BaZrTiZnO₆ in R3c | ML-r2SCANh | static ε_r: 40.0
PbHfO3/Ba0.5Pb0.5ZrO3 on PbHfO3(001) | an ML model of a dielectric-dependent hybrid+SOC (remark: this method failed a lab check) | CBO (Ba₀.₅Pb₀.₅ZrO₃ relative to PbHfO₃): 0.60 eV
YRuAl (112̄1) in P6̄2m | ML-RPBE | H adsorption energy (RPBE): -0.74 eV
AsPO5 in C2, (10-1) surface | ML-r2SCAN | surface energy per unit area: 0.83 J m-2